# Properties predicted by machine learning for real and hypothetical materials

Sc2MnAlSiNi2 (Pm-3m, No. 221)
functional: ML-HSE06
predicted bandgap energy: 0.00 eV

crystalline Mo3ZrN4 on an amorphous SiO2 substrate
functional: ML-r2SCAN
remark: a learned potential made the glass
unrelaxed work of adhesion: 1.07 J/m2

lanthanum niobium oxide (LaNb2O6) (P-1, No. 2), (010) surface, from the bulk band edges
functional: ML-r2SCAN
ionization potential (IP): 3.62 eV

Zn2V2O7(110) [C2/m]/MgSc2S4(110) [Fd-3m]
functional: ML-r²SCAN+rVV10 with HSE06 band edges
valence-band offset (Zn2V2O7 minus MgSc2S4): -1.86 eV

francium magnesium hydride (FrMgH3) (R-3m, No. 166), (01-12) surface, from the bulk band edges
functional: ML-r2SCAN
ionization potential (IP): 4.09 eV

thorium molybdenum oxide (ThMo2O8) (C2/m, No. 12), Nb atom occupying a Mo lattice site, in the growth that favours it most
functional: ML-r²SCAN+rVV10 with HSE06 band edges
remark: further charges may be stable
E_form (E_F at midgap): 2.04 eV

rubidium lead neptunium chloride (RbPbNpCl6) (P-1, No. 2)
functional: ML-r²SCAN+U+rVV10
electron band mass: 21.4 m0

LiDy6S8 (Fm-3m), (110) surface
functional: an ML model of the study of adsorption in HSE06+D4 (starting from r²SCAN's structures)
HSE06+D4 adsorption energy of hydrogen: -0.36 eV

Zn0.4375Cd0.5625Se/In0.0625Al0.75Ga0.1875Sb heterostructure, strained to GaSb (110)
functional: ML-HSE06+SOC
remark: this method failed a lab check
valence-band offset (Zn0.4375Cd0.5625Se minus In0.0625Al0.75Ga0.1875Sb): -1.26 eV

C11H16O2Bi5 (P21, No. 4)
functional: ML-r²SCAN+rVV10
electron band mass: 1.36 m0

CuBe4BO6 (P63/mmc, No. 194)
functional: ML-r²SCAN+U
predicted bandgap energy: 3.40 eV

B4C (Cm), Fe on B's site
functional: an ML model of the study of a defect (r²SCAN, against HSE06's band edges)
remark: further charges may be stable
defect formation energy at mid-gap under the most favorable growth conditions: 2.50 eV

C8H10K2N2Zn (C2/c, No. 15), (11-1) surface, from the bulk band edges
functional: ML-r²SCAN+rVV10
ionization potential (IP): 5.64 eV

AgZn2GaTe4 (I-42m), (102) surface
functional: ML-RPBE
RPBE-calculated oxygen adsorption energy ΔE_O*: 1.65 eV

Pt(111) on B-ended MgB2(10−14) (aluminium diboride structure)
functional: ML-r²SCAN+rVV10
remark: this method failed a lab check
ideal work of separation (W_sep): 3.65 J/m2

In0.5625Ga0.4375P/AlP heterostructure, strained to GaAs (110)
functional: ML-HSE06+SOC
remark: this method failed a lab check
conduction-band offset (AlP minus In0.5625Ga0.4375P): -0.28 eV

Sr dissolved in Ni at 750 K
functional: ML-r2SCAN
Gibbs energy of GB segregation: -2.17 eV

BaHf on amorphous HfO2 with 2 O/nm² between them
functional: ML-r2SCAN
remark: a learned potential made the glass; this method failed a lab check
effective work function: 3.27 eV

Fe3Cu18Si2P3Pd3 (F-43m)
functional: ML-r²SCAN, from the Fermi surface
mean plasma energy ħω_p: 2.41 eV

Mn6Cu intermetallic (C2/m, No. 12)
functional: ML-r2SCAN
formation energy: 0.01 eV/atom

C15H14BrNO4 (P1, No. 1)
functional: ML-r2SCAN
electron band mass: 8.7 m0

TiP/AlGaN2(10-10) stack
functional: ML-r2SCAN
γ_int: 1.26 J/m2

Nb3TeCl7 (2L)
functional: ML-r²SCAN+rVV10
remark: this method failed a lab check
interfacial work of separation: 0.235 J/m2

potassium scandium tin oxide (K2Sc2Sn3O10) (Fdd2, No. 43)
functional: ML-r2SCAN
electron band mass: 0.45 m0

aluminum vanadium tungsten oxide (AlVW2O10) (C2, No. 5)
functional: ML-HSEsol
predicted bandgap energy: 3.81 eV

monazite LaCrO4
functional: ML-r²SCAN+U
shear modulus: 42.9 GPa

YScO3(110) [Pnma]/Bi4Ge3O12(100) [I-43d]
functional: ML-r²SCAN+rVV10 with HSE06 band edges
valence-band offset (YScO3 minus Bi4Ge3O12): 0.04 eV

MnAlSeO6 (R3, No. 146)
functional: ML-r²SCAN+U and HSE06
ε(0): 11.9

a-Se0.88Te0.09P0.03
functional: ML-r²SCAN+rVV10
remark: a learned potential made the glass
formation energy E_f: 0.10 eV/atom

CaMgAsRhO6 (P-4m2, No. 115)
functional: ML-HSE06
predicted bandgap energy: 2.83 eV

indium titanium oxide (In2TiO5) (Pnma, No. 62), Al atom occupying a Ti lattice site
functional: ML-HSE06
remark: further charges may be stable
E(0/−1) - E_VBM: 1.12 eV

sodium chromium nitride (Na3CrN3) (Cc, No. 9)
functional: ML-r2SCAN
ε(0): 11.2